Surrogate-model predictions

Q: What does ML-r²SCAN give for Zr interstitial migration in cubic SiC [F-43m, No. 216] (3C, neutral)?
A: The migration barrier is 1.89 eV.